{"formula": "bilayer PtTe", "xc": "ML-r2SCAN+rVV10", "remark": "this method failed a lab check", "work of separation [J/m²]": 0.712}
{"formula": "scandium aluminum carbide Sc6Al2C", "sg": "Fm-3m, cubic", "case": "Sc/Al site exchange, charge: 0", "xc": "ML-r²SCAN", "energy to exchange two nearby atoms [eV]": 3.00}